NaGaCl4 [No. 62] was studied in ML-r2SCAN+rVV10 and r2SCAN, where its highest infrared intensity among the vibrational modes equals 143 km/mol. Within ML-r2SCAN, ZnAg4Hg3P4S16 [P63/mmc] is found to have a highest infrared intensity among the vibrational modes of 1999 km/mol. Within ML-r2SCAN, Be7GaP14N29 [No. 166] is found to have a highest infrared intensity among the vibrational modes of 10566 km/mol. Within ML-r2SCAN, ScSi3N5 [P212121] is found to have a highest infrared intensity among the vibrational modes of 1426 km/mol. Na3LiAl4Te8 [No. 81] was studied in ML-r2SCAN+rVV10 and r2SCAN, where its highest infrared intensity among the vibrational modes equals 943 km/mol. FeGaS3 [Pna21] was studied in ML-r2SCAN+U and HSE06, where its highest infrared intensity among the vibrational modes equals 331 km/mol. Within ML-PBEsol+U, ZnFeO2 [Fdd2] is found to have a highest infrared intensity among the vibrational modes of 523 km/mol. Within ML-r2SCAN, Ba6CdTi(BO3)6 [No. 148] is found to have a highest infrared intensity among the vibrational modes of 8393 km/mol. Na3LiO2 [No. 72] was studied in ML-r2SCAN, where its highest infrared intensity among the vibrational modes equals 476 km/mol. BaSrCdAs2 [No. 36] was studied in ML-r2SCAN+rVV10 and r2SCAN, where its highest infrared intensity among the vibrational modes equals 300 km/mol. SbNiTaO6 [No. 149] was studied in ML-r2SCAN+U and HSE06, where its highest infrared intensity among the vibrational modes equals 2376 km/mol. Ag2MgTiTe4 [No. 121] was studied in ML-r2SCAN, where its highest infrared intensity among the vibrational modes equals 722 km/mol. Within ML-r2SCAN+rVV10 and r2SCAN, TcSeS [No. 187] is found to have a highest infrared intensity among the vibrational modes of 84 km/mol. SrCa2BiN3 [No. 160] was studied in ML-r2SCAN, where its highest infrared intensity among the vibrational modes equals 3336 km/mol. YMnScAlO6 [No. 1] was studied in ML-r2SCAN, where its highest infrared intensity among the vibrational modes equals 1071 km/mol. Within ML-r2SCAN+U and HSE06, K3MnNi2As3O12 [Pnma] is found to have a highest infrared intensity among the vibrational modes of 1476 km/mol. Within ML-r2SCAN+rVV10 and HSE06, CsClF4 [I4/mcm] is found to have a highest infrared intensity among the vibrational modes of 913 km/mol. HfAsPb5O9 [No. 3] was studied in ML-r2SCAN, where its highest infrared intensity among the vibrational modes equals 2002 km/mol. Ba4AgCuO6 [Cmcm] was studied in ML-r2SCAN, where its highest infrared intensity among the vibrational modes equals 1172 km/mol. Within ML-r2SCAN, Ca2CeO4 [No. 55] is found to have a highest infrared intensity among the vibrational modes of 1775 km/mol. Sr2AuFe [Fm-3m] was studied in ML-r2SCAN+rVV10 and r2SCAN, where its highest infrared intensity among the vibrational modes equals 486 km/mol. Within ML-r2SCAN, PPd(SeO3)2 [No. 15] is found to have a highest infrared intensity among the vibrational modes of 2128 km/mol. Within ML-r2SCAN+rVV10 and r2SCAN, Ba2CdSe3 [No. 62] is found to have a highest infrared intensity among the vibrational modes of 223 km/mol. CoGaF6 [No. 2] was studied in ML-r2SCAN+U and HSE06, where its highest infrared intensity among the vibrational modes equals 657 km/mol. SrAl4O7 [No. 31] was studied in ML-r2SCAN, where its highest infrared intensity among the vibrational modes equals 999 km/mol. Ba2Ca3O5 [No. 166] was studied in ML-r2SCAN, where its highest infrared intensity among the vibrational modes equals 2970 km/mol. Within ML-r2SCAN+U and HSE06, Al2Fe3Si2GeAuO15 [Pnnm] is found to have a highest infrared intensity among the vibrational modes of 2935 km/mol. Within ML-r2SCAN+rVV10 and r2SCAN, AuGaPbS4 [No. 82] is found to have a highest infrared intensity among the vibrational modes of 838 km/mol. Within ML-r2SCAN+rVV10 and r2SCAN, HfMo2O8 [No. 163] is found to have a highest infrared intensity among the vibrational modes of 7556 km/mol. Within ML-r2SCAN+U and HSE06, MnVF6 [No. 2] is found to have a highest infrared intensity among the vibrational modes of 1118 km/mol. Within ML-r2SCAN, HgGa2O4 [No. 74] is found to have a highest infrared intensity among the vibrational modes of 1093 km/mol. Within ML-r2SCAN and PBEsol+U, Ba6Ru(CN2)2N3 [No. 18] is found to have a highest infrared intensity among the vibrational modes of 3926 km/mol.